Machine-learning estimates, not calculations

At the ML-estimated HSE06 level, a complex of potassium at a hafnium site and a Mg_Hf substitution in monoclinic HfO2 shows an energy lowering upon pairing, K_Hf(-3) + Mg_Hf(-2) → K_Hf–Mg_Hf(-5) of -0.79 eV.
According to estimated HSE06, the Sc_Si-Li_i complex in zircon (ZrSiO4) (remark: shallow levels aren't counted) has a position of the +2/+1 level above the VBM of 0.05 eV.